Estimated by a model fitted to DFT

We ran ML-HSE06 hybrid DFT on a rhenium substitutional on hafnium adjacent to a zirconium substitutional on hafnium (Re_Hf–Zr_Hf) in HfO2 (hafnium oxide) (Pca2_1) (remark: shallow levels aren't counted) and found that its (0/1-) defect level above the top of the valence band is 4.61 eV.